Formula & Space group & Method & Imaginary part of the dielectric function at 633 nm \\
\hline
hexagonal SnIrY & P-62m, no. 189 & ML-DFT-r2SCAN & 12.4 \\
cubic Ni2Ge3As9Ru2 & Im-3m, no. 229 & ML-DFT-r2SCAN & 26.6 \\
hexagonal AlZrRh2 & P63/mmc, no. 194 & ML-DFT-r2SCAN & 17.7 \\
tetragonal AuPdSnCaBa & P4/mmm, no. 123 & ML-DFT-r2SCAN & 11.8 \\
tetragonal ZnRu2Si & I4/mmm, no. 139 & ML-DFT-r2SCAN & 5.7 \\
tetragonal Mo5Bi4U4Lu & I4/mmm, no. 139 & ML-DFT-r2SCAN & 25.0 \\
trigonal Ta8Y3Ca & P3m1, no. 156 & ML-DFT-r2SCAN & 21.0 \\
tetragonal Sn12Sr3Mg & P4/mmm, no. 123 & ML-DFT-r2SCAN & 18.3 \\
trigonal Ca9Si3N2 & P-3m1, no. 164 & ML-DFT-r2SCAN & 6.5 \\
Ba3Pd3Pt8W2 & Imm2 & ML-DFT-r2SCAN & 24.1 \\
tetragonal Au2ScSrBa & I4mm, no. 107 & ML-r2SCAN+rVV10 & 11.3 \\
rhombohedral Al2BaSb2 & R-3m, no. 166 & ML-r2SCAN+rVV10 & 8.0 \\